{"compound": "Tl3SbSe3", "space_group": "R3m", "method": "ML-r2SCAN+rVV10", "formation energy per atom [eV atom⁻¹]": -0.41}